To the reader: each result here is what a machine-learned model estimates the named functional would give, not a calculation or measurement. Some random noise has been added.

Modelling the Ag(111)/α-cristobalite-type SiO2(101) interface after the addition of B impurities at 1.3e15 cm⁻² (remark: this method failed a lab check: a work of adhesion's change between two substrates) with surrogate r2SCAN+rVV10, one finds that the relaxed adhesion energy (work per area to split the interface, minimized over which surface keeps the impurity) is 0.3 J/m2.
Turning to MoN(10-11) (δ-MoN structure) covered first with an amount of S equivalent to 0.55 ML and then with Rh(111) (remark: not checked against measurements), the surrogate r2SCAN relaxed interfacial work of separation amounts to 1.8 J/m2.
Within the surrogate r2SCAN approximation, the relaxed work of separation for the Sr(001)-on-rock salt-type TiC(001) interface carrying 1.33 ML of O (remark: not checked against measurements) takes the value 0.0 J/m2.
Turning to an overlayer of Ir(001) on Ta2O5(110) (B-type pentoxide structure) with O at a coverage of 1/3 ML at the buried interface (remark: not checked against measurements), the surrogate r2SCAN relaxed work of separation amounts to about 0.6 J/m².
The relaxed work of separation (cost per unit area of detaching the film, with the impurity on the more favourable face) obtained with surrogate r2SCAN for Tl(0001) bonded to O-ended PtCoO2(0001) (delafossite structure) with O at 0.56 monolayer coverage in between (remark: not checked against measurements) is 1.43 J/m2.
Here the relaxed film-substrate work of separation for the interface between Co(0001) and lithiophosphate-type Li3PO4(110) containing 2.6 atoms of B per square nanometre (remark: this method failed a lab check: a work of adhesion's change between two substrates) is given by surrogate r2SCAN+rVV10 as 0.99 J/m².
Surrogate r2SCAN relaxed work of adhesion for a layer of Mg(0001) on a substrate of Ti2N(111) (anti-rutile structure) with N impurities at 1.2e15 cm⁻² sandwiched between them (remark: not checked against measurements): 1.4 J/m2.
Evaluating the work of separation for a layer of Ti(0001) on a substrate of FeB-type TiB(210) with 2.6e14 atoms/cm² of H sandwiched between them (remark: not checked against measurements) with surrogate r2SCAN gives 4.2 J/m².
In the surrogate r2SCAN+rVV10 description of CoAl(110) bonded to ZrO2(-111) (baddeleyite structure) with N at 5.3 atoms per nm² in between (remark: this method failed a lab check: a work of adhesion's change between two substrates), the relaxed adhesion energy (work per area to split the interface, minimized over which surface keeps the impurity) is 1.31 J/m2.
With the surrogate r2SCAN+rVV10 functional, the relaxed separation work (lower of the values for leaving the impurity on the film or on the substrate) for Nb(110) in contact with fluorite-type BaF2(110) across an interface containing C at a dose of 6.0e14 cm^-2 (remark: this method failed a lab check: a work of adhesion's change between two substrates) works out to 0.6 J/m².
